## NiPd2Al2 [Cmmm]
ML-r2SCAN meta-GGA results
plasma frequency: 6.1 eV

## Ca2MgCu2 [P4/mbm]
ML-r2SCAN+rVV10 results
plasma frequency: 4.7 eV

## AuSn3O8 [Pmma]
ML-r2SCAN, from the Fermi surface results
average plasma frequency: 1.5 eV

## Ti5CrRu6 [Immm]
ML-r2SCAN meta-GGA results
plasma frequency: 3.4 eV

## Fe2IrAl3 [P4/mmm]
ML-r2SCAN meta-GGA results
plasma frequency: 3.1 eV

## LaMgCuY2 [I-4m2]
ML-r2SCAN meta-GGA results
plasma frequency: 2.8 eV

## NbGeW2S8 [I4_1/amd]
ML-r2SCAN+rVV10 results
plasma frequency: 1.8 eV

## Ti2RuPt [Cmcm]
ML-r2SCAN meta-GGA results
plasma frequency: 3.3 eV

## Ni2Pd3Cu [P-3m1]
ML-r2SCAN meta-GGA results
plasma frequency: 5.5 eV

## Al2BiSb [R-3m]
ML-r2SCAN+rVV10 results
plasma frequency: 3.5 eV

## In2GaSnSe6 [C2/c]
ML-r2SCAN+rVV10 results
plasma frequency: 1.2 eV

## Y11Mg9Pt4 [Cmmm]
ML-r2SCAN meta-GGA results
plasma frequency: 2.4 eV

## Mg2GaNi5Pd8W [C2/m]
ML-r2SCAN meta-GGA results
plasma frequency: 2.9 eV

## NaPd3H2 [Cmmm]
ML-r2SCAN meta-GGA results
r2SCAN plasma frequency: 4.8 eV

## W4Ga2C3 [P-6m2]
ML-r2SCAN meta-GGA results
plasma frequency: 4.1 eV

## Sr2Pd3AuBi4 [P-4m2]
ML-r2SCAN+rVV10 results
plasma frequency: 4.0 eV